Task: estimate the ML-DFT (r2SCAN) result for Sc2In3Ga3 [No. 47].
Answer: unscreened plasma frequency 5.91 eV

Q: What does ML-DFT (r2SCAN) give for AcH2 (actinium dihydride) [No. 225]?
A: The unscreened plasma frequency is 4.13 eV.

Q: What does ML-r²SCAN+rVV10 give for Sr5Sn3 [No. 193]?
A: The unscreened plasma frequency is 1.39 eV.

Q: What does ML-DFT (r2SCAN) give for Ac2Y2Ag3 [No. 12]?
A: The unscreened plasma frequency is 2.56 eV.

Task: estimate the ML-DFT (r2SCAN) result for Tb3YMg4Zn4 [No. 115].
Answer: unscreened plasma frequency 3.43 eV

Q: What does ML-DFT (r2SCAN) give for LuFe4Ge2 [Pnnm]?
A: The unscreened plasma frequency is 3.13 eV.

Task: estimate the ML-DFT (r2SCAN) result for ScHf5Ir6 [Immm].
Answer: unscreened plasma frequency 4.80 eV

Task: estimate the ML-DFT (r2SCAN) result for TiVIn2 [No. 123].
Answer: unscreened plasma frequency 2.66 eV